Approximate values from a learned model for possibly hypothetical materials (not simulated directly):

* Ce7O12 [R-3]: ML-r²SCAN+U shear elastic modulus 59 GPa